Surrogate-model predictions

## diamond cubic Si in Fd-3m, first-neighbour pair formed by the C interstitial and a vacant Si site
estimated HSE06 results
reaction energy gain for v_Si(-1) + C_i(0) → v_Si–C_i(-1): 3 eV

## Cu2O in Pn-3m, Fe substituting for Cu next to La at a Cu site
surrogate HSE06 results
energy lowering upon pairing, Fe_Cu(0) + La_Cu(0) → Fe_Cu–La_Cu(0): 0.46 eV

## In2O3 in Ia-3, phosphorus migration by the vacancy mechanism, bixbyite, on O's site, paired with a vacancy of O, charge +3
ML-estimated r2SCAN results
long-range migration barrier: 2.08 eV

## TiN, Ca_Ti + V_Ti complex, rock-salt
ML-predicted r2SCAN results
rate-limiting migration barrier: 3.87 eV

## C in Fd-3m, fluorine in place of one carbon atom next to sulfur substituting for carbon
ML-estimated HSE06 results
remark: shallow levels aren't counted
0/-1 ionization level above the VBM: 3.46 eV

## GaSb in F-43m, B migration by the interstitial mechanism, zinc-blende, charge -1
estimated HSE06 results
rate-limiting migration barrier: 0.69 eV

## bulk 2H-WS2, Re_W substitutional defect immediately neighbouring one La atom in place of a host W atom
ML-predicted HSE06 results
binding energy (positive if they attract) (La_W(-1) + Re_W(+1) → La_W–Re_W(0)): 0.64 eV

## BN in F-43m, H at an interstitial site adjacent to an extra Cr atom between lattice sites
ML-HSE06 results
binding energy of the -1 complex: 1.5 eV

## ZB GaAs, Nb-on-Ga substitution as a nearest neighbour of the Li_i defect
surrogate HSE06 results
binding energy (positive if they attract) (Nb_Ga(+2) + Li_i(+1) → Nb_Ga–Li_i(+3)): -0.55 eV

## HfSiO4 in I41/amd, extra, interstitial Ni atom beside a missing Si atom
surrogate HSE06 results
remark: shallow levels aren't counted
thermodynamic +1/0 level above the valence band: 2.29 eV

## 2H-MoS2 in P63/mmc, nearest-neighbour configuration of F occupying one S site and substitutional Re on the Mo site
estimated HSE06 results
remark: shallow levels aren't counted
thermodynamic 0/-1 level above the valence band: 1.39 eV

## cubic Sc2O3 in Ia-3, Ca_Sc-La_Sc pair
ML-estimated HSE06 results
remark: shallow levels aren't counted
ε(+1/0) − E_V: 0.7 eV